Predictions of a model fitted to DFT for materials that may not exist

[ML-r2SCAN on a learned potential's paths] triclinic Li3As4O12 in No. 2, Li_i migration, ion charge: 2, path: the easiest: migration barrier = 0.52 eV